Estimated by a model fitted to DFT

## YGe (001) with a Ti3InN (100) overlayer
ML-r2SCAN+rVV10 results
work per unit area to separate the interface into two free surfaces: 2.42 J/m²

## NbAu2 (10-10) with a Pt3Ge (112) overlayer
ML-r2SCAN+rVV10 results
work per unit area to separate the interface into two free surfaces: 4.66 J/m²

## Ta2C (01-11) with a Cu6Sn5 (100) overlayer
ML-r2SCAN+rVV10 results
work per unit area to separate the interface into two free surfaces: 2.68 J/m²

## Ti5Al2C3 (0001) with a ScPt (111) overlayer
ML-r2SCAN+rVV10 results
work per unit area to separate the interface into two free surfaces: 3.63 J/m²

## ZrC (100) with a Ni3Sn4 (001) overlayer
ML-r2SCAN+rVV10 results
work per unit area to separate the interface into two free surfaces: 1.92 J/m²

## InSe (0001) (P-6m2) with an As2Te3 (001) overlayer
ML-r2SCAN+rVV10 results
work per unit area to separate the interface into two free surfaces: 0.24 J/m²

## SrMg (100) with an YGa2 (11-20) overlayer
ML-r2SCAN+rVV10 results
work per unit area to separate the interface into two free surfaces: 2.03 J/m²

## Fd-3m ScNi2(110) on Pm-3m LaPb3(110)
ML-r2SCAN+rVV10 results
work per unit area to separate the interface into two free surfaces: 2.57 J/m²

## LaVO4 (010) with a tetragonal HfO2 (101) overlayer
ML-r2SCAN+rVV10 results
work per unit area to separate the interface into two free surfaces: 1.13 J/m²

## YTaO4 (001) with a NbIr3 (110) overlayer
ML-r2SCAN+rVV10 results
remark: this method failed a lab check: work of separation
work per unit area to separate the interface into two free surfaces: 1.85 J/m²

## NbAs2 (20-1) with a Ti5Si4 (101) overlayer
ML-r2SCAN+rVV10 results
work per unit area to separate the interface into two free surfaces: 2.78 J/m²

## R-3c Ni3C(01-12) on Im-3m Fe(110)
ML-r2SCAN+rVV10 results
work per unit area to separate the interface into two free surfaces: 4.22 J/m²

## Sr2Nb2O7 (010) with a CaO (100) overlayer
ML-r2SCAN+rVV10 results
work per unit area to separate the interface into two free surfaces: 0.68 J/m²

## P63/mmc Ti(10-11) on Pm-3m TiRe(100)
ML-r2SCAN+rVV10 results
work per unit area to separate the interface into two free surfaces: 6.48 J/m²

## TbTe (100) with a Mo5Si3 (100) overlayer
ML-r2SCAN+rVV10 results
work per unit area to separate the interface into two free surfaces: 2.09 J/m²

## graphite-structured C (0001) with a CuPd (110) overlayer
ML-r2SCAN+rVV10 results
remark: this method failed its lab check
reversible work per unit area to separate the interface into two free surfaces: 0.54 J/m²

## MgSe (100) with a hexagonal Co (10-10) overlayer
ML-r2SCAN+rVV10 results
remark: this method failed a lab check: work of separation
work per unit area to separate the interface into two free surfaces: 1.54 J/m²

## Fm-3m Mg2Sn(111) on Imm2 SrSi6N8(010)
ML-r2SCAN+rVV10 results
work per unit area to separate the interface into two free surfaces: 1.15 J/m²

## monoclinic MoO2 (10-1) with a PtCoO2 (0001) overlayer
ML-r2SCAN+rVV10 results
work per unit area to separate the interface into two free surfaces: 3.63 J/m²

## K2O (111) with a WB2 (0001) overlayer
ML-r2SCAN+rVV10 results
remark: this method failed a lab check: work of separation
work per unit area to separate the interface into two free surfaces: 0.75 J/m²

## SnSb2Te4 (0001) with a CuPN2 (110) overlayer
ML-r2SCAN+rVV10 results
work per unit area to separate the interface into two free surfaces: 0.51 J/m²

## BaZrO3 (100) with a Sr2ZnN2 (001) overlayer
ML-r2SCAN+rVV10 results
work per unit area to separate the interface into two free surfaces: 1.12 J/m²

## BaSb2O6 (11-20) with a CrSBr (001) overlayer
ML-r2SCAN+rVV10 results
work per unit area to separate the interface into two free surfaces: 0.22 J/m²

## P-3m1 Co2AlSi2(0001) on Fm-3m Cu(110)
ML-r2SCAN+rVV10 results
work per unit area to separate the interface into two free surfaces: 3.04 J/m²

## Ni2B (101) with a Nb2C (100) overlayer
ML-r2SCAN+rVV10 results
work per unit area to separate the interface into two free surfaces: 4.31 J/m²

## Na4OI2 (001) with a V5Si3 (100) overlayer
ML-r2SCAN+rVV10 results
remark: this method failed a lab check: work of separation
work per unit area to separate the interface into two free surfaces: 0.88 J/m²

## LuMg (111) with a bcc W (100) overlayer
ML-r2SCAN+rVV10 results
work per unit area to separate the interface into two free surfaces: 3.92 J/m²

## P-6m2 TaN(10-10) on F-43m NiMnSb(110)
ML-r2SCAN+rVV10 results
work per unit area to separate the interface into two free surfaces: 1.73 J/m²

## CuGaS2 (101) with a MoSi2 (101) overlayer
ML-r2SCAN+rVV10 results
remark: this method failed a lab check: work of separation
work per unit area to separate the interface into two free surfaces: 1.52 J/m²

## Na2O (110) with a tetragonal PbTiO3 (100) overlayer
ML-r2SCAN+rVV10 results
work per unit area to separate the interface into two free surfaces: 2.25 J/m²

## P6/mmm BaAg5(11-21) on F-43m ZnS(110)
ML-r2SCAN+rVV10 results
remark: this method failed a lab check: work of separation
work per unit area to separate the interface into two free surfaces: 0.9 J/m²

## Bi2Ru2O7 (100) with a TiGa3 (001) overlayer
ML-r2SCAN+rVV10 results
work per unit area to separate the interface into two free surfaces: 2.61 J/m²